Properties predicted by machine learning for materials that may not exist:

[ML-r2SCAN] Ag5(PO4)Se (P4/nmm) (remark: without LO-TO splitting): highest phonon wavenumber at q = 0 (without LO–TO splitting) = 1006 cm⁻¹
[ML-r2SCAN] Mg4AuNi3 (R-3m): predicted band gap = 0.0 eV
[ML-r2SCAN] Sc9Si (I41/a), (100) surface: E_vac − EF = 3.2 eV
[ML-HSE06 with spin–orbit coupling] In0.5Al0.0625Ga0.4375As/In0.8125Al0.1875As on InP(001) (remark: this method failed a lab check): band offset CBM(In0.8125Al0.1875As) − CBM(In0.5Al0.0625Ga0.4375As) = 0.0 eV
[ML-r2SCAN+rVV10] Cu28H14Cl2N4 (P-1): mh = 1.6 m0
[ML-r2SCAN with HSE06's shift] glassy HfO2-Nb2O5 (molar ratio 74.2:25.8) (remark: a learned potential made the glass; this method failed a lab check): predicted Tauc bandgap Eg = 4.3 eV
[ML-r2SCAN+rVV10] KSiBr (Pbca), (010) surface: ionization potential (IP) = 3.2 eV
[ML-r2SCAN] Ir (Fm-3m), dilute solid solution of magnesium: heat of solution with respect to the pure elemental solute = -0.8 eV